Machine-learning estimates, not calculations

| formula | theory | work of separation [J/m²] |
|---|---|---|
| film of cubic BaSnO3(110) on cubic BaZrO3(110) | ML-r2SCAN+rVV10 | 3.28 |